Please note that all values here are machine-learned estimates of the indicated method's results, not actual calculations or measurements. Some random noise has been added.

In ML-r²SCAN, the relaxed separation energy per unit area associated with TiN(001) in contact with anti-CdI2-structured Ta$_{2}$C(01-12) across an interface containing 10.3 fluorine atoms per square nanometre (remark: not checked against measurements) is 0.7 J/m².
ML-r²SCAN puts the work of separation (relaxed, with the impurity staying on whichever surface gives the lower energy) for a layer of Cu(001) on a substrate of B-terminated aluminium diboride-structured TiB$_{2}$(0001) with titanium at 0.17 monolayer coverage sandwiched between them (remark: not checked against measurements) at about 3.1 J/m².
For the Ti(0001)/bismite-structured Bi$_{2}$O$_{3}$(-101) interface with hydrogen impurities at 3.3e14 cm⁻² (remark: this method failed a lab check: a work of adhesion's change between two substrates), the relaxed work of separation at the ML-r2SCAN+rVV10 level of theory is 4.6 J/m².
[ML-r2SCAN+rVV10] The interfacial work of separation for Cu(111) on molybdenum disilicide-structured WSi$_{2}$(001) with carbon at an areal density of 12.2 nm^-2 between them (remark: this method has passed no lab check, and failed one on pairs that react) is 1.41 J/m².
The value we adopt for the ML-r²SCAN work of separation (relaxed, with the impurity staying on whichever surface gives the lower energy) of the Cu(111)/bixbyite-structured Y$_{2}$O$_{3}$(110) junction incorporating 8.8 carbon atoms per square nanometre (remark: not checked against measurements) is 0.83 J/m².
The relaxed adhesion energy (work per area to split the interface, minimized over which surface keeps the impurity) obtained with ML-r²SCAN for Au(111) on Ti-terminated aluminium diboride-structured TiB$_{2}$(0001) with aluminum at a coverage of 1 ML between them (remark: not checked against measurements) is 2.67 J/m².
ML-r²SCAN predicts the relaxed adhesion energy (work per area to split the interface, minimized over which surface keeps the impurity) for the Mo(110)-on-ζ-Fe2N-structured Mo$_{2}$C(101) interface carrying an amount of nitrogen equivalent to 2/3 ML (remark: not checked against measurements) to be 2.95 J/m².
Using ML-r²SCAN, we find that the relaxed work of separation for Rh(111) on β-YF3-structured YF$_{3}$(010) with 1.2e15 atoms/cm² of chlorine trapped beneath the film (remark: not checked against measurements) is 0.2 J/m².
What does ML-r2SCAN+rVV10 give for the work of separation (relaxed, with the impurity staying on whichever surface gives the lower energy) of an interface holding 5.0 atoms/nm² of hydrogen between TiAl(101) and Al-terminated 211 MAX-structured V$_{2}$AlC(0001) (remark: this method has passed no lab check, and failed one on pairs that react)? 2.3 J/m².
The predicted work of separation for the Cu(001)/ZrO2-terminated cubic perovskite-structured BaZrO$_{3}$(001) boundary decorated with chlorine impurities at 4.5e14 cm⁻² (remark: this method failed a lab check: a work of adhesion's change between two substrates), using ML-r2SCAN+rVV10, is 0.46 J/m².
When the Ag(001)/V-terminated cubic perovskite-structured SrVO$_{3}$(001) stack with 9.6 atoms/nm² of sulfur between the layers (remark: not checked against measurements) is treated with ML-r²SCAN, the relaxed interfacial work of separation is 0.6 J/m².
For Cr(110)/Fe2P-structured Pd$_{2}$Si(11-21) with 1.3e15 atoms/cm² of carbon between film and substrate (remark: not checked against measurements), the work of separation at the ML-r²SCAN level of theory is 0.74 J/m².
[ML-r2SCAN+rVV10] The relaxed work of separation (cost per unit area of detaching the film, with the impurity on the more favourable face) for Al(001) on aluminium diboride-structured MgB$_{2}$(10-11) with nitrogen at a coverage of 1/2 ML where the two meet (remark: this method has passed no lab check, and failed one on pairs that react) is about 2.3 J/m².
Modelling Ag(111) on Ta-terminated TaN(10-11) (tungsten carbide type) with an amount of fluorine equivalent to 0.19 ML where the two meet (remark: this method has passed no lab check, and failed one on pairs that react) with ML-r2SCAN+rVV10, one finds that the relaxed work of adhesion is 1.7 J/m².
The relaxed work of separation that ML-r²SCAN assigns to the Au(001)/rock salt-structured TiN(001) interface with 1.1e15 carbon atoms per square centimetre (remark: not checked against measurements) is about 0.1 J/m².
